| formula | symmetry | theory | refr. index |
|---|---|---|---|
| CdBi4Sb4Se | R3m | ML-r2SCAN | 5.1 |
| BaSrZnSbP | #36 | ML-HSE06 | 3.0 |